Surrogate-model predictions

According to ML-predicted HSE06, Ag at a site normally held by C paired with substitutional Sn on the C site at nearest-neighbour distance in 3C-SiC (remark: shallow levels aren't counted) has a +2/+1 ionization level above the VBM of 0.45 eV.
At the estimated r2SCAN level, interstitial Mo with charge +3 in CdTe (zinc-blende) shows a long-range migration barrier of 1.16 eV.
At the estimated HSE06 level, the nearest-neighbour configuration of a single N vacancy and a single Ga interstitial in wurtzite GaN (P63mc) (remark: shallow levels aren't counted) shows a (+3/+2) level measured from the valence band maximum of 1.19 eV.
At the surrogate hybrid DFT (HSE06) level, interstitial vanadium neighboring a F substitutional on O in rutile SnO₂ (P4₂/mnm) shows a binding energy of the complex (positive = bound) for (F_O-vanadiumᵢ)⁺³ formed from F_O⁺¹ + vanadiumᵢ⁺² of -0.65 eV.
According to ML-HSE06, Na on the In sublattice and F substituting for P on neighbouring sites in zinc-blende InP has a fixed-charge binding energy (q = 0) of 2.3 eV.
According to surrogate HSE06, a nearest-neighbor pair of substitutional tungsten on the gallium sublattice and calcium in place of one gallium atom in monoclinic Ga2O3 has a binding energy (positive if they attract) (between neutral defects) of 3.29 eV.
At the ML-predicted HSE06 level, W at an Al site paired with a N atom at an interstitial site in θ-Al2O3 (remark: shallow levels aren't counted) shows an energy of the -1/-2 transition below the conduction band bottom of 0.18 eV.
According to surrogate HSE06, interstitial Mn immediately neighbouring a single Zr vacancy in monoclinic ZrO2 has an energy released by the reaction v_Zr(-4) + Mn_i(0) → v_Zr–Mn_i(-4) of 1.39 eV.